Formula, Symmetry, System, Functional, Median relaxation time of heat-carrying phonons [ps]
Na16Mn7CuSb8, P63/mmc, at 300 K, ML-r2SCAN meta-GGA, 9.0
Ca2InO6Sb, No. 146, temperature: 300 K, ML-r2SCAN meta-GGA, 12.3
ordered Ba0.2Ca0.8S, No. 71, temperature: 300 K, ML-r2SCAN+rVV10, 10.2
BiCa2Cu2F11, No. 58, temperature: 300 K, ML-r2SCAN meta-GGA, 3.67